{"compound": "Ti₂Bi₃Sb", "space_group": "Fmm2", "method": "ML-r²SCAN", "mean linear CTE at 300 K [ppm/K]": 13.8}
{"compound": "AgGa₃P₂Te₂", "space_group": "P4̄m2", "system": "Fe on the Ga site (Fe_Ga), defect formation energy minimized over growth conditions", "method": "ML-r²SCAN+rVV10 with HSE06 band edges", "remark": "further charges may be stable", "E_form (EF at midgap) [eV]": 0.58}